A fitted model's guesses (not first-principles results):

Mg2GaSbN4 [Pmn21, no. 31], magnesium-site lithium by ML-DD-RSH-CAM (remark: further charges may be stable) → acceptor ionization energy (0/1−) 1.4 eV
Im-3m niobium (111)/Fm-3m tantalum nitride (100) interface by ML-r²SCAN+rVV10 (remark: this method failed a lab check) → work per unit area to separate the interface into two free surfaces 3.4 J/m^2
NiSbCl5 [P-1, no. 2] by ML-r²SCAN+U and HSE06 → ε_inf 3.7
TaSiAs [R-3m] by ML-DFT (PBEsol) → shear modulus G 81 GPa
Ca2Sc2GeBi2Se10 [P21/c, no. 14] by ML-r²SCAN+rVV10 → hole effective mass mh* 1.0 m₀
Ba2CdMnO4 [P3121, no. 152], interstitial oxygen diffusion, ion charge: -2, path: the easiest by ML-r²SCAN+U on a learned potential's paths → E_mig 0.8 eV
LiNd2RuO6 [P21/c, no. 14] by ML-r2SCAN meta-GGA → formation energy -2.7 eV/atom
LaKCl4 [I41/amd], (211) surface by ML-r²SCAN+rVV10 → surface formation energy 0.3 J/m^2
La2ScCrSe6 [P21/c], (11-1) surface by ML-r2SCAN meta-GGA → surface formation energy 0.6 J/m^2
Ca4In5Si4Ir4Rh2 [I-4m2, no. 119] by ML-r2SCAN meta-GGA → intraband plasma energy at the r2SCAN level 3.1 eV
I222 Ag2BaSnSe4 (001)/Fd-3m silicon (111) heterostructure, fit 3 by ML-r²SCAN+rVV10 with HSE06 band edges → band offset VBM(Ag2BaSnSe4) − VBM(Si) 0.5 eV
MgZrBr3 [C2/m, no. 12], neutral missing magnesium atom, Mg-rich by ML-r²SCAN+rVV10 → E_f 1.2 eV